Note: every value here is a machine-learned estimate of the named method's result; none was calculated or measured. Some random noise has been added.

ML-estimated DFT-HSE06 predicts the complex binding energy (energy cost of separating the pair) for neutral defects for a complex of a N dopant on a Ge site and an Au dopant on a Si site in zinc-blende Si0.5Ge0.5 (ordered alloy structure) to be 1.9 eV.
The value we adopt for the ML-estimated r²SCAN+rVV10 work of separation after relaxation of Ga-ended Ti₂GaC(0001) covered first with oxygen at a coverage of 0.56 ML and then with Pt(111) (remark: this method has passed no lab check, and failed one on pairs that react) is 3.0 J/m².
We report the ML-estimated r²SCAN+rVV10 relaxed work of separation (cost per unit area of detaching the film, with the impurity on the more favourable face) for tetragonal zirconia-type HfO₂(101) covered first with 0.60 ML of carbon and then with Pt(001) (remark: this method failed a lab check: a work of adhesion's change between two substrates) as 1.7 J/m².
For reference, the ML-estimated DFT-HSE06 incremental binding energy (separate cluster and interstitial minus the combined complex, all neutral) for the Hf_i defect added to a dopant-vacancy complex of composition Mg4V in diamond cubic silicon is about 2.3 eV.
Entry for Sb on F's site next to Te on F's site in CaF2 (Fm-3m): ML-estimated DFT-HSE06 association energy for neutral defects (positive if bound) = 2.38 eV.
Here the work of separation for the Cr(110)/CaF₂(111) interface after the addition of hydrogen at a dose of 1.2e15 cm^-2 (remark: this method failed a lab check: a work of adhesion's change between two substrates) is given by ML-estimated r²SCAN+rVV10 as 0.4 J/m².
We report the ML-estimated DFT-HSE06 binding energy of the complex (neutral pair from neutral constituents, positive means attraction) for Be on Ge's site next to Bi on Ge's site in diamond-cubic Ge (Fd-3m) as about 2.1 eV.
With the ML-estimated DFT-r2SCAN functional, the interfacial segregation energy (energy at the preferred interface site, taking the semiconductor interior as zero) for interstitial gold at the junction of CaPb₃ and Si(001) (remark: an idealized interface) works out to -3.5 eV.
At the ML-estimated DFT-HSE06 level, the binding energy (positive if they attract) (between neutral defects) for a F substitutional on O paired with a P substitutional on O (FO–PO) in ZnO (zinc oxide) is about 2.07 eV.
We consider a defect pair of an Al interstitial and an interstitial Au atom (Al_i–Au_i) in aluminum arsenide (AlAs), for which the ML-estimated DFT-HSE06 pairing energy (positive means attraction) for neutral pair from neutral constituents is about 0.9 eV.
For reference, the ML-estimated DFT-HSE06 interstitial trapping energy (energy before capture minus energy after, neutral charge states throughout) for a single N3V defect in diamond cubic elemental silicon (#227) after capturing a single silver interstitial is 3.5 eV.
The relaxed interfacial work of separation for WB(112) coated with Ag(111), with zirconium impurities at 1.0e15 cm⁻² at the boundary (remark: not checked against measurements), according to ML-estimated DFT-r2SCAN, is 2.2 J/m².
Q: What is the ML-estimated DFT-r2SCAN dopant segregation energy for the Fe_i defect where TaSi₂ meets SiGe(110) (remark: an idealized interface)? A: -3.00 eV.
The short answer is that the ML-estimated DFT-r2SCAN dopant segregation energy for a single tungsten interstitial at the junction of Pd and Si(001) (remark: an idealized interface) is about -2.1 eV.
Evaluating the energy of segregation (dopant at the optimal interface site minus dopant in the semiconductor) for a substitutional tellurium atom at the Si(001) face beneath a layer of RhSb (remark: an idealized interface) with ML-estimated DFT-r2SCAN gives -1.0 eV.
We consider a single Al3SeV defect in Ge, for which the ML-estimated DFT-HSE06 total association energy (energy released when the vacancy and all dopants come together, all species neutral) is 3.7 eV.
The complex binding energy for neutral pair from neutral constituents (positive means attraction) obtained with ML-estimated DFT-HSE06 for Ag on Ge's site next to interstitial W in zinc-blende SiGe (F-43m, an ordered alloy) is about 1.7 eV.
